Calculated results with some random noise added

compound  symmetry  case  functional  remark  result
baddeleyite-type HfO2  -  La-on-Hf substitution and interstitial H side by side  approximate HSE06  -  binding energy (positive if they attract) (between neutral defects) 5.48 eV
4H-SiC  P63mc  F_C-V_Si complex  approximate HSE06  -  energy of the -1/-2 transition above the valence band top 2.86 eV
α-quartz SiO2  -  S on O's site next to interstitial K  approximate HSE06  the host may rearrange around S_O–K_i(-1); the host may rearrange around K_i(-1)  fixed-charge binding energy for S_O(0) + K_i(-1) → S_O–K_i(-1) 0.43 eV
α-Al2O3  -  substitutional F on the O sublattice next to Zr on the Al site  approximate HSE06  -  binding energy at E_F = mid-gap -0.46 eV